# Output of a DFT surrogate for known or invented materials (not calculations)

According to ML-r²SCAN+rVV10, BiDyO6Sr2 (P21/c) (remark: 4f levels left out) has an estimated energy band gap of 2.7 eV. At the ML-r²SCAN+rVV10 with HSE06 band edges level, Fm-3m HfO2(110) on P42/mnm GeO2(110) shows a hole barrier from HfO2 into GeO2 of 0.6 eV.